Surrogate-model predictions (not calculations)

Within ML-r2SCAN, monoclinic K$_2$Mg$_9$Sb$_7$O$_{11}$ [C2/c] is found to have a ΔE$_f$ of -2.1 eV per atom.
the BaTi$_{0.5}$Ge$_{0.5}$O$_3$/CaSnO$_3$ heterojunction, (001) orientation, at the in-plane lattice constant of SrTiO$_3$ was studied in an ML model of a dielectric-dependent hybrid + SOC (remark: this method failed a lab check), where its ΔE$_v$ (BaTi$_{0.5}$Ge$_{0.5}$O$_3$ relative to CaSnO$_3$) equals 0.9 eV.
Within ML-r²SCAN+rVV10 with HSE06 band edges, the KLuS$_2$(0001) (R$\bar{3}$m)/Sr$_2$PdO$_3$(001) (Immm) heterointerface is found to have a ΔE$_v$ (KLuS$_2$ relative to Sr$_2$PdO$_3$) of 0.8 eV.
Within ML-r²SCAN+rVV10, ML SnO supported on TiSe$_2$ is found to have an unrelaxed work of separation W$_{sep}$ of 0.2 J m⁻².
Within ML-r2SCAN, Na4Si2O9 [P21/c] (at 300 K) is found to have a lattice thermal conductivity without isotope scattering of 1.6 W/m-K.
A Se$_\text{I}$ center in trigonal BiI$_3$ [P$\bar{3}$1m] was studied in ML-r²SCAN+rVV10 with HSE06 band edges (remark: further charges may be stable), where its (0/-) charge transition level above the VBM equals 0.9 eV.
the O-terminated diamond(111)–Mg$_2$La interface was studied in ML-r2SCAN, where its specific interface energy γ$_i$ equals -5.8 J m⁻².
Within ML-r²SCAN+rVV10, Ag2WTe4 [P21/c] is found to have an effective mass of holes of 0.7 m_0.